Surrogate-model predictions

Formula, Theory, Remark, Work of separation [J/m^2]
tetragonal Pt3Ge (101) deposited on L12 PaIr3 (100), ML-r2SCAN+rVV10, -, 3.83
trigonal Te (10-10) deposited on TiO2 (110) (P42/mnm), ML-r2SCAN+rVV10, -, 0.26
body-centered cubic Na (110) deposited on cubic Laves phase PrMg2 (100), ML-r2SCAN+rVV10, -, 0.86
F-43m InAs(100) on Pnma MoO3(100), ML-r2SCAN+rVV10, -, 0.39
hexagonal Cr2AlC (0001) deposited on orthorhombic BaAg2 (011), ML-r2SCAN+rVV10, -, 2.13
rhombohedral Y2C (0001) deposited on rhombohedral RbPrSe2 (10-14), ML-r2SCAN+rVV10, this method failed a lab check: work of separation, 0.99
C2/m CuAl(11-2) on P42/nmc ZrO2(100), ML-r2SCAN+rVV10, this method failed a lab check: work of separation, 1.54
Cu3Au-type NbIr3 (100) deposited on tetragonal Y2BiO2 (101), ML-r2SCAN+rVV10, -, 2.25
Ni2Si (100) covered by In (101), ML-r2SCAN+rVV10, "this method has passed no lab check, and failed one on pairs that react", 2.13
orthorhombic IrGe (001) deposited on AlB2-type ThNi2 (0001), ML-r2SCAN+rVV10, -, 3.82
orthorhombic GeAsSe (001) deposited on rhombohedral CdCN2 (01-12), ML-r2SCAN+rVV10, -, 0.3
hexagonal Ta3AlC2 (0001) deposited on rutile-type RuO2 (101), ML-r2SCAN+rVV10, -, 5.08
cubic Cu3TaS4 (100) deposited on B1 KI (100), ML-r2SCAN+rVV10, -, 0.51
monoclinic SrSiO3 (11-1) deposited on α-GaGeTe (0001), ML-r2SCAN+rVV10, -, 0.25
cubic Fe (100) deposited on tetragonal Pt2Si (112), ML-r2SCAN+rVV10, -, 3.8
tetragonal ZrSiS (001) deposited on cubic AcH2 (111), ML-r2SCAN+rVV10, -, 1.34